Surrogate-model predictions

{"compound": "zinc-blende GaAs", "system": "Mg-on-Ga substitution and one Mn atom in an interstitial position side by side", "method": "estimated HSE06", "remark": "shallow levels aren't counted", "thermodynamic charge transition level (+1/0) from the valence band [eV]": 0.69}
{"compound": "3C-SiC", "system": "B on the C sublattice directly beside Hf at a site normally held by Si", "method": "ML-estimated HSE06", "remark": "shallow levels aren't counted", "energy of the +1/0 transition above the valence band top [eV]": 0.29}
{"compound": "β-Ga2O3", "system": "Sc on Ga's site next to W on Ga's site", "method": "estimated HSE06", "remark": "shallow levels aren't counted", "position of the +1/0 level above the VBM [eV]": 3.53}
{"compound": "HfO2", "space_group": "Pca21", "system": "B on Hf's site next to Re on Hf's site", "method": "estimated HSE06", "remark": "shallow levels aren't counted", "(-3/-4) level measured from the valence band maximum [eV]": 5.25}
{"compound": "α-quartz SiO2", "space_group": "P3221", "system": "Ag_Si-V_O pair", "method": "estimated HSE06", "remark": "shallow levels aren't counted", "+1/-1 ionization level above the VBM [eV]": 2.46}
{"compound": "cuprite Cu2O", "system": "1NN complex of the As_Cu substitutional defect with one Ga atom in place of a host Cu atom", "method": "ML-estimated HSE06", "remark": "shallow levels aren't counted", "ε(+1/0) − E_V [eV]": 1.32}
{"compound": "zinc-blende GaSb", "system": "nearest-neighbor pair of a Na atom at an interstitial site and substitutional F on the Sb sublattice", "method": "surrogate HSE06", "remark": "shallow levels aren't counted", "+1/-1 charge-state transition energy above the VBM [eV]": 0.38}
{"compound": "wurtzite AlN", "system": "Sn-on-Al substitution as a nearest neighbour of the La_Al substitutional defect", "method": "ML-predicted HSE06", "remark": "shallow levels aren't counted", "thermodynamic +1/-1 level above the valence band [eV]": 4.37}
{"compound": "wurtzite GaN", "system": "extra K atom between lattice sites immediately neighbouring a single Ga vacancy", "method": "ML-HSE06", "remark": "shallow levels aren't counted", "ε(0/-1) referenced to the valence band edge [eV]": 1.22}
{"compound": "rutile TiO2", "system": "substitutional Mg on the Ti sublattice beside Li substituting for Ti", "method": "ML-estimated HSE06", "remark": "shallow levels aren't counted", "ε(-3/-5) above the valence band maximum [eV]": 1.06}
{"compound": "InGaZnO4", "space_group": "P2/m", "system": "P substituting for O in the first coordination shell of the Co_i defect, an ordered alloy", "method": "ML-predicted HSE06", "remark": "shallow levels aren't counted", "transition level above valence band (+1/0) [eV]": 2.42}
{"compound": "In0.5Ga0.5As, with In and Ga in alternate (001) planes (the real alloy is mostly random)", "system": "In on As's site next to Sr on In's site", "method": "estimated HSE06", "remark": "shallow levels aren't counted", "transition level above valence band (0/-1) [eV]": 0.55}
{"compound": "Si2N2O", "space_group": "Cmc21", "system": "O_N-Cr_i complex", "method": "ML-predicted HSE06", "remark": "shallow levels aren't counted", "+3/+2 ionization level above the VBM [eV]": 0.05}
{"compound": "sphalerite-type CdTe", "system": "Zn_Cd-C_i pair", "method": "ML-predicted HSE06", "remark": "shallow levels aren't counted", "(+2/0) level measured from the valence band maximum [eV]": 0.5}
{"compound": "ZrSiO4", "space_group": "I41/amd", "system": "Sr on the Si site beside N at an O site", "method": "ML-estimated HSE06", "remark": "shallow levels aren't counted", "transition level above valence band (+3/+2) [eV]": 1.48}
{"compound": "HfSiO4", "space_group": "I41/amd", "system": "nearest-neighbor pair of Mo at a Hf site and B at a Si site", "method": "surrogate HSE06", "remark": "shallow levels aren't counted", "transition level for 0/-1 relative to the VBM [eV]": 3.72}